Estimates for ideal, clean interfaces

I41/a SrWO4(001) on I4/mmm Ba4As2O(001) was studied in surrogate r²SCAN+rVV10, where its work of separation W_sep equals 0.7 J/m2.